Machine-learning estimates, not calculations

{"formula": "TiIr3 (100) (Pm-3m)/YPt2 (100) (Fd-3m)", "xc": "ML-estimated r²SCAN+rVV10", "separation work [J/m²]": 4.45}
{"formula": "ThP (100) (Fm-3m)/ZrNi3 (10-10) (P6_3/mmc)", "xc": "ML-estimated r²SCAN+rVV10", "separation work [J/m²]": 3.12}